Estimates for ideal, clean interfaces

estimated r2SCAN+rVV10 predicts that Fm-3m Na2Se(111) on R-3c Al2O3(0001) has a work of separation of 1.8 J m⁻². estimated r2SCAN+rVV10 predicts that orthorhombic iron monoboride (210) on tetragonal copper indium diselenide (110) (remark: this method failed a lab check: work of separation) has a work of separation of 1.2 J m⁻². estimated r2SCAN+rVV10 gives orthorhombic RbO(011) on cubic potassium chloride (110) a work of separation of 0.3 J m⁻². estimated r2SCAN+rVV10 gives orthorhombic Y4C5(110) on cubic AuZn(100) a work of separation of 2.1 J m⁻². estimated r2SCAN+rVV10 predicts that bcc sodium(110) on α-V2C(110) has a work of separation of 1.2 J m⁻². estimated r2SCAN+rVV10 predicts that hexagonal dihafnium sulfide (0001) on CsCl-type YbIn(110) has a work of separation of 2.7 J m⁻². estimated r2SCAN+rVV10 predicts that hexagonal beryllium(10-10) on rhombohedral molybdenum disulfide (0001) (remark: this method failed a lab check: work of separation) has a work of separation of 0.5 J m⁻². estimated r2SCAN+rVV10 gives tetragonal Hf3Si2(100) on cubic beryllium sulfide (110) (remark: this method failed a lab check: work of separation) a work of separation of 1.3 J m⁻². estimated r2SCAN+rVV10 predicts that tetragonal Nb5Te4(100) on hexagonal yttrium diboride (10-10) has a work of separation of 1.6 J m⁻². estimated r2SCAN+rVV10 gives Pm-3m VTc(111) on R-3 BiI3(01-12) (remark: this method failed a lab check: work of separation) a work of separation of 2.3 J m⁻². estimated r2SCAN+rVV10 gives Ce(111) on NiSi(111) (MnP structure) (remark: this method has passed no lab check, and failed one on pairs that react) a work of separation of 3.2 J m⁻². estimated r2SCAN+rVV10 gives cubic LaNi2(100) on rhombohedral LiPb(11-20) a work of separation of 1.6 J m⁻². estimated r2SCAN+rVV10 predicts that bcc sodium(110) on cubic barium selenide (100) (remark: this method failed a lab check: work of separation) has a work of separation of 0.3 J m⁻². estimated r2SCAN+rVV10 predicts that cubic strontium titanate (100) on hexagonal CaIn2P2(10-12) has a work of separation of 0.9 J m⁻². estimated r2SCAN+rVV10 gives cubic FeNi3(110) on α-MoGe2(101) a work of separation of 3.9 J m⁻². estimated r2SCAN+rVV10 predicts that Os(0001) on RhSi(110) (FeSi structure) (remark: this method has passed no lab check, and failed one on pairs that react) has a work of separation of 3.9 J m⁻². estimated r2SCAN+rVV10 predicts that tetragonal Pd4Se(110) on orthorhombic Ti6Ge5(010) has a work of separation of 4.1 J m⁻². estimated r2SCAN+rVV10 gives the silver(001)–N-terminated ε-TaN-type tantalum nitride (11−21) interface (remark: this method has passed no lab check, and failed one on pairs that react) a work of separation of 1.7 J m⁻². estimated r2SCAN+rVV10 gives hexagonal Pt2Ge(10-10) on olivine-type calcium orthogermanate (100) (remark: this method failed a lab check: work of separation) a work of separation of 1.1 J m⁻². estimated r2SCAN+rVV10 gives P4/mmm FePt(100) on Pmc21 AlGaN2(010) [wurtzite (10-10)] (remark: this method failed a lab check: work of separation) a work of separation of 2.1 J m⁻². estimated r2SCAN+rVV10 predicts that B2 HoRh(111) on hexagonal cadmium sulfide (0001)B (remark: this method failed a lab check: work of separation) has a work of separation of 2.4 J m⁻². estimated r2SCAN+rVV10 gives tetragonal niobium phosphide (001) on chalcopyrite copper aluminum ditelluride (110) (remark: this method failed a lab check: work of separation) a work of separation of 2.3 J m⁻². estimated r2SCAN+rVV10 predicts that hexagonal chromium aluminum carbide (0001) on hexagonal cadmium sulfide (11-20) (remark: this method failed a lab check: work of separation) has a work of separation of 2.4 J m⁻². estimated r2SCAN+rVV10 predicts that orthorhombic platinum digermanide (110) on tetragonal copper dialuminide (110) has a work of separation of 1.7 J m⁻². estimated r2SCAN+rVV10 gives P6/mmm LaZn5(10-10) on I4/mmm Sr2ZnN2(110) (remark: this method failed a lab check: work of separation) a work of separation of 1.5 J m⁻². estimated r2SCAN+rVV10 predicts that WC-type zirconium monotelluride (10-10) on L12 trinickel silicide (110) has a work of separation of 2 J m⁻². estimated r2SCAN+rVV10 gives cubic indium phosphide (110) on monoclinic titanium trisulfide (10-1) a work of separation of 0.5 J m⁻². estimated r2SCAN+rVV10 predicts that orthorhombic dimolybdenum carbide (101) on rhombohedral Ba2NF(01-12) (remark: this method failed a lab check: work of separation) has a work of separation of 1.8 J m⁻². estimated r2SCAN+rVV10 gives cubic scandium monoselenide (100) on scheelite calcium tungstate (001) (remark: this method failed a lab check: work of separation) a work of separation of 1 J m⁻². estimated r2SCAN+rVV10 predicts that the cerium(001)–strontium hafnate (001) interface (remark: this method failed a lab check: a work of adhesion's change between two substrates) has a work of separation of 1.8 J m⁻². estimated r2SCAN+rVV10 predicts that tetragonal indium bismuthide (001) on cubic MgPd(100) has a work of separation of 2 J m⁻². estimated r2SCAN+rVV10 predicts that tetragonal TiAlN2(001) [rock salt (100)] on tetragonal tungsten monoboride (001) has a work of separation of 2.8 J m⁻².